Predictions of a model fitted to DFT for known or invented materials (not calculations).

crystal & functional & remark & W$_{sep}$ [J m-2] \\
\hline
Cr(110)/MoN-terminated MoN(11$\bar{2}$0) & ML-r²SCAN+rVV10 & this method failed a lab check & 4.09 \\